At the ML-r2SCAN level, Y7Ni2Se2 (Imm2) shows a Drude plasma energy ħΩ_p of 1.8 eV.
At the ML-r2SCAN level, a Cd₃Ti gate electrode on a-HfO₂ (remark: a learned potential made the glass) shows an unrelaxed interfacial separation energy per unit area of 1.6 J/m2.